Approximate values from a learned model for real and hypothetical materials (not first-principles results):

[ML-DFT-r2SCAN] Sr8RhGa2 (space group C2/m): lowest plasmon = 8.9 eV
[ML-DFT-r2SCAN] Ba2MgSn3 (space group Fmmm): lowest plasmon = 10.4 eV
[ML-DFT-r2SCAN] WAuZn2 (space group P4/mmm, No. 123): lowest plasmon = 15.2 eV
[ML-DFT-r2SCAN] MoCrNi6 (space group Fmmm, No. 69): lowest plasmon = 11.3 eV
[ML-DFT-r2SCAN] YGa6Sc (space group P4/mmm, No. 123): lowest plasmon = 14.3 eV
[ML-DFT-r2SCAN] Mg8Pt2Au (space group Immm): lowest plasmon = 11.8 eV
[ML-DFT-r2SCAN] SrYAu2 (space group Amm2, No. 38): lowest plasmon = 10.6 eV
[ML-DFT-r2SCAN] TiNb3C4 (space group Pmm2, No. 25): lowest plasmon = 20.8 eV